# Machine-learning estimates for possibly hypothetical materials

ML-DFT (r2SCAN) run on La2YRh4Si3 (space group P-4m2) finished: solar absorptance αs (opaque) = 48 %